Crystal  Space group  Theory  Predicted lowest direct bandgap [eV]
Nb5VO15  Cc  ML-r²SCAN  2.55
NaSbSe2  P21/c  ML-r²SCAN+rVV10  1.29